crystal	symmetry	system	theory	result
Ba2Pt3Ge	R-3m, no. 166	-	ML-r²SCAN	interband ε2 (2 eV) 13.0
SrCa2N2	P-3m1, no. 164	(03-31) slab	ML-r²SCAN	estimated gap at face 1.06 eV